Estimates for ideal, clean interfaces

{"formula": "Pm-3n Nb3Te(110) on F-43m YPtSb(110)", "xc": "ML-r2SCAN+rVV10", "remark": "this method failed a lab check: work of separation", "work of separation [J/m²]": 2.91}
{"formula": "P6222 NbSi2(10-10) on a P63/mcm Zr5Si3(10-10) substrate", "xc": "ML-r2SCAN+rVV10", "work of separation [J/m²]": 3.89}
{"formula": "Pm-3n V3Ge(100) on a C2/m HgCdO2(100) substrate", "xc": "ML-r2SCAN+rVV10", "remark": "this method failed a lab check: work of separation", "work of separation [J/m²]": 3.94}
{"formula": "Ag(111) deposited on rutile-structured GeO2(110)", "xc": "ML-r2SCAN+rVV10", "remark": "this method failed a lab check: a work of adhesion's change between two substrates", "work of separation [J/m²]": 0.86}
{"formula": "Fm-3m AcH2(110) on P-3m1 BaMg2P2(0001)", "xc": "ML-r2SCAN+rVV10", "remark": "this method failed a lab check: work of separation", "work of separation [J/m²]": 0.97}
{"formula": "P6/mmm ZrB2(10-11) on a Fm-3m Pt(110) substrate", "xc": "ML-r2SCAN+rVV10", "work of separation [J/m²]": 4.78}
{"formula": "Fm-3m InTe(110) on a Fm-3m VN(100) substrate", "xc": "ML-r2SCAN+rVV10", "work of separation [J/m²]": 0.79}
{"formula": "Au(001) deposited on ReB2(11−20)", "xc": "ML-r2SCAN+rVV10", "remark": "this method has passed no lab check, and failed one on pairs that react", "work of separation [J/m²]": 3.11}
{"formula": "I4/m Nb5Se4(100) on a Cmc21 Sr2Nb2O7(010) substrate", "xc": "ML-r2SCAN+rVV10", "remark": "this method failed a lab check: work of separation", "work of separation [J/m²]": 0.21}
{"formula": "Pm-3n V3Si(110) on a P212121 KAs(001) substrate", "xc": "ML-r2SCAN+rVV10", "remark": "this method failed a lab check: work of separation", "work of separation [J/m²]": 2.06}
{"formula": "I4/mmm TiAl3(001) on a Pnma K2SO4(001) substrate", "xc": "ML-r2SCAN+rVV10", "remark": "this method failed a lab check: work of separation", "work of separation [J/m²]": 0.37}
{"formula": "I4/mmm BaO2(001) on a Pnma La2TiO5(001) substrate", "xc": "ML-r2SCAN+rVV10", "work of separation [J/m²]": 1.14}
{"formula": "P63/mmc AuSn(10-10) on a Fm-3m RbCl(100) substrate", "xc": "ML-r2SCAN+rVV10", "remark": "this method failed a lab check: work of separation", "work of separation [J/m²]": 0.24}
{"formula": "C2/m NbSb2(001) on a P4/mmm PdHg(101) substrate", "xc": "ML-r2SCAN+rVV10", "work of separation [J/m²]": 2.21}
{"formula": "Pnma Co2Si(101) on a P6/mmm YB2(11-20) substrate", "xc": "ML-r2SCAN+rVV10", "work of separation [J/m²]": 3.92}
{"formula": "P-6m2 GaSe(0001) on a R-3m RbLuSe2(10-14) substrate", "xc": "ML-r2SCAN+rVV10", "work of separation [J/m²]": 0.27}